Estimated by a model fitted to DFT

Q: What does ML-predicted HSE06 give for a pair made of substitutional aluminum on the zinc site and an interstitial carbon atom in ZnO?
A: The binding energy (positive if they attract) (between neutral defects) is 0.07 eV.

Q: What does estimated r²SCAN give for interstitial antimony diffusion in rhombohedral LaAlO3 (space group R-3c) (+1 charge state)?
A: The migration barrier is 1.13 eV.

Q: What does estimated HSE06 give for a pair made of substitutional silver on the germanium site and substitutional chlorine on the oxygen site in α-quartz GeO2?
A: The binding energy (positive if they attract) (between neutral defects) is 5.69 eV.

Q: What does ML-estimated HSE06 give for a pair made of an oxygen substitutional and an interstitial potassium atom in cubic diamond (C)?
A: The binding energy (positive if they attract) (O_C(-2) + K_i(+1) → O_C–K_i(-1)) is 5.13 eV.

Task: estimate the ML-r²SCAN result for the tin–vacancy pair moving on the silver sublattice in Ag.
Answer: migration barrier 0.61 eV

Q: What does ML-HSE06 give for interstitial hafnium diffusion in tetragonal SnO (space group P4/nmm) (+4 charge state)?
A: The migration barrier is 1.36 eV.

Q: What does ML-estimated HSE06 give for a pair made of substitutional phosphorus on the strontium site and substitutional selenium on the oxygen site in tetragonal SrTiO3 (remark: shallow levels aren't counted)?
A: The transition level above valence band (+5/+3) is 1.22 eV.

Q: What does ML-predicted HSE06 give for a pair made of a silver substitutional and an interstitial lithium atom in Si (remark: shallow levels aren't counted)?
A: The transition level above valence band (-1/-2) is 1.12 eV.